{"compound": "CaV2Cu2WO11", "space_group": "C2/m", "method": "ML-r²SCAN and HSE06", "total integrated IR intensity [km/mol]": 18536}
{"compound": "trigonal CsGdCr2O8", "space_group": "P-3m1", "method": "ML-DFT-r2SCAN", "VB1–VB2 splitting in the spin channel of the VBM [eV]": 0.004}